# Neural-network predictions for known or invented materials (not calculations)

Crystal  Method  Areal energy density of the interface [J/m2]
ZrIr3/3C-SiC(001) contact  ML-r2SCAN  1.7
Ir2P on SiGe(110)  ML-r2SCAN  0.2
Sb/AlGaN2(10-10) contact  ML-r2SCAN  1.7
Y/InAlP2(110) contact  ML-r2SCAN  -3.2
Pd2Ga/Si(111) contact  ML-r2SCAN  0.3
Au/GaN(000-1) contact  ML-r2SCAN  1.1
NbAl3/SiGe(110) contact  ML-r2SCAN  1.3
ScB2 on β-Ga2O3(-201)  ML-r2SCAN  -2.8